Predictions of a model fitted to DFT for known or invented materials:

With ML-r²SCAN, we obtain for Si3Ir (Cmmm, No. 65) a lowest free-carrier plasma energy of 3.90 eV. Calculations on Ni2InGa3 (Pmc21, No. 26) with ML-r²SCAN yield a lowest free-carrier plasma energy of 3.84 eV. With ML-r²SCAN, we obtain for ZrAuZn (Cmcm, No. 63) a lowest free-carrier plasma energy of 2.73 eV. Calculations on Hf3AlAs4 (P3m1, No. 156) with ML-r²SCAN yield a lowest free-carrier plasma energy of 1.55 eV. With ML-r²SCAN, we obtain for Zn2CuSi4 (R-3m, No. 166) a lowest free-carrier plasma energy of 3.86 eV. With ML-r²SCAN, we obtain for Y12MgPt5 (Immm, No. 71) a lowest free-carrier plasma energy of 1.50 eV. With ML-r²SCAN, we obtain for SrAgAu2Sn (I-4m2, No. 119) a lowest free-carrier plasma energy of 4.36 eV. Calculations on ScAl9Co6Pd2 (Pmma, No. 51) with ML-r²SCAN yield a lowest free-carrier plasma energy of 2.19 eV. Calculations on Ca3Cu4Si4 (Immm, No. 71) with ML-r²SCAN yield a lowest free-carrier plasma energy of 3.75 eV. With ML-r²SCAN, we obtain for NiPo (P63/mmc) a lowest free-carrier plasma energy of 5.48 eV. Calculations on Sc2Mg3Hg3 (P21, No. 4) with ML-r²SCAN yield a lowest free-carrier plasma energy of 3.25 eV. With ML-r2SCAN+rVV10, we obtain for Ga2BiSb (P-4m2, No. 115) a lowest free-carrier plasma energy of 0.64 eV. With ML-r²SCAN, we obtain for Ni11Pt3Rh6W (Cmcm) a lowest free-carrier plasma energy of 3.15 eV. With ML-r²SCAN, we obtain for TlCaCr6S12 (C2/m, No. 12) a lowest free-carrier plasma energy of 0.44 eV. With ML-r²SCAN, we obtain for BaGa2AuZn (Imm2, No. 44) a lowest free-carrier plasma energy of 4.38 eV. With ML-r²SCAN, we obtain for Cs5Si (Cm, No. 8) a lowest free-carrier plasma energy of 0.93 eV. With ML-r²SCAN, we obtain for Mg3Pt2Ag (Cmmm, No. 65) a lowest free-carrier plasma energy of 6.09 eV. With ML-r²SCAN, we obtain for ZnRhNi3 (C2/m) a lowest free-carrier plasma energy of 3.75 eV. With ML-r²SCAN, we obtain for Zr2VSi2 (P4/mbm, No. 127) a lowest free-carrier plasma energy of 1.80 eV. Calculations on Sm6Zr4CuRh7 (C2/m, No. 12) with ML-r²SCAN yield a lowest free-carrier plasma energy of 2.11 eV. Calculations on Nb5PtV4 (P4/mmm, No. 123) with ML-r²SCAN yield a lowest free-carrier plasma energy of 3.13 eV. With ML-r²SCAN, we obtain for Sc2Nb6Pd7RhW (P4/mmm, No. 123) a lowest free-carrier plasma energy of 3.05 eV. With ML-r2SCAN+rVV10, we obtain for Th8CoNb4 (R-3m, No. 166) a lowest free-carrier plasma energy of 2.82 eV. Calculations on CsIn4Bi3 (R-3c) with ML-r2SCAN+rVV10 yield a lowest free-carrier plasma energy of 1.15 eV. Calculations on FeRu4Al3 (P4/mmm) with ML-r²SCAN yield a lowest free-carrier plasma energy of 3.41 eV. With ML-r²SCAN, we obtain for LaInGa (P3m1, No. 156) a lowest free-carrier plasma energy of 3.49 eV. With ML-r²SCAN, we obtain for IrOs2Te6 (Pnma, No. 62) a lowest free-carrier plasma energy of 1.28 eV. With ML-r2SCAN+rVV10, we obtain for In3Sn2AgTe6 (C2/m) a lowest free-carrier plasma energy of 2.95 eV. Calculations on SrTe2Al2B (P4/mmm, No. 123) with ML-r²SCAN yield a lowest free-carrier plasma energy of 2.19 eV. With ML-r2SCAN+rVV10, we obtain for CuTeSe2 (Pmn21, No. 31) a lowest free-carrier plasma energy of 1.26 eV. Calculations on LaMgB8 (P4/mbm, No. 127) with ML-r²SCAN yield a lowest free-carrier plasma energy of 2.94 eV. With ML-r²SCAN, we obtain for AsP3In2 (P4/mmm) a lowest free-carrier plasma energy of 3.86 eV.